# Learned estimates of DFT results for materials that may not exist

According to ML-DFT-r2SCAN, Nb6Co2Pd3S16 (niobium cobalt palladium sulfide) (space group Pmma) has an E_form of -0.99 eV/atom.
At the ML-r2SCAN+U level, SrMnGaF7 (strontium manganese gallium fluoride) (space group P-1) shows an E_form of -3.35 eV/atom.
According to ML-DFT-r2SCAN, Ag3Sb on InP(001) has an interfacial energy per unit area (γ_int) of 0.56 J m⁻².
According to ML-r2SCAN+U and HSE06, BiRuMoO6 (space group P42nm) has an electronic contribution to the dielectric constant of 9.0.
According to ML-DFT-r2SCAN, the (1 0 0) facet of Cs3LaO3 (cesium lanthanum oxide) (space group Pm-3m) has a γ_surf of 0.18 J m⁻².
At the ML model of a dielectric-dependent hybrid with spin–orbit coupling level, the β-Al0.75In0.25GaO3/β-Al0.5In0.25Ga1.25O3 interface on a (010) β-Al0.5In0.5GaO3 substrate (remark: this method failed a lab check) shows a conduction-band offset (β-Al0.5In0.25Ga1.25O3 minus β-Al0.75In0.25GaO3) of -0.27 eV.
At the ML-r2SCAN+rVV10 level, amorphous Ge–Te–Se (51 at.% Ge, 27 at.% Te and 22 at.% Se) (remark: a learned potential made the glass) shows an elastic modulus (E) of 30.8 GPa.
At the ML-r2SCAN with HSE06 band edges level, O-terminated diamond(111) covered by Er3Si5 (remark: this method failed a lab check; 4f levels left out) shows an n-type Schottky barrier of 3.35 eV.
At the ML-DFT-r2SCAN level, intermetallic Mn3Pd7 (space group Cmmm) shows an average linear thermal expansion coefficient at 300 K of 12.9 ×10⁻⁶ K⁻¹.
According to ML-DFT-r2SCAN, intermetallic Ca3Ag4Au3 (space group Pnma) has a Drude plasma frequency of 3.92 eV.
According to ML-r2SCAN+rVV10, the (1 0 2) facet of SiAl5 (space group P4/mmm) has a γ_surf of 1.06 J m⁻².
At the ML-DFT-r2SCAN level, the (10-13) surface of Sc4Ru2RhIn (space group P63/mmc) shows a γ_surf of 1.58 J m⁻².
At the ML-DD-r2SCANH with spin-orbit coupling level, Cs2ZnZr2O6 (space group Fdd2) shows a predicted bandgap of 6.72 eV.
According to an ML model of the study of adsorption in HSE06 (starting from r2SCAN's structures), the (11-20) facet of intermetallic Ba4SrCa2 (space group R-3m) has an E_ads of OH (HSE06) of -2.29 eV.
At the ML-DFT-r2SCAN level, Cs2RbIn6O10Br (space group Cm) shows an E_form of -1.76 eV/atom.
At the ML-DFT-HSE06 level, Ba3Ga8Sn(SeO3)16 (space group P1) shows a predicted bandgap of 4.89 eV.